Surrogate-model predictions

With estimated HSE06, we obtain for a single Nb atom replacing Hf in the first coordination shell of Ta occupying one Hf site in monoclinic HfO2 (remark: shallow levels aren't counted) a ε(0/-1) measured down from the conduction band edge of 0.94 eV.